Crystal, Symmetry, System, Method, Remark, ΔM_tot [μB]
AlGeP, P3m1, "neutral Al vacancy, Al-rich", ML-DFT-r2SCAN, -, 0.85
Sc₆C₃In₂, No. 12, "neutral C vacancy (VC), C-rich", ML-DFT-r2SCAN, -, 0.05
Mg₅Ga₅Al₂, No. 12, "neutral Al vacancy (VAl), Al-rich", ML-DFT-r2SCAN, -, 0.00
BaNd2O4, Pnma, "neutral Ba vacancy, Ba-rich", ML-DFT-r2SCAN, 4f moments left out, 0.03
CaBeSiO₄, No. 156, "neutral O vacancy (VO), O-rich", ML-DFT-r2SCAN, -, 0.00
Zr₃Ir₃GaSi₂, No. 189, "neutral Zr vacancy (VZr), Zr-rich", ML-DFT-r2SCAN, -, 0.00
MgMoZr₂N₄, No. 74, "neutral N vacancy (VN), N-rich", ML-DFT-r2SCAN, -, 0.01
CsB₄O₆, No. 14, "neutral B vacancy (VB), B-rich", ML-DFT-r2SCAN, -, 0.97